## Ca-terminated CaTiO3(010) (orthorhombic perovskite structure) with a Cu(001) overlayer
ML-r2SCAN+rVV10 with HSE06 band edges results
barrier height ΦBn: 0.96 eV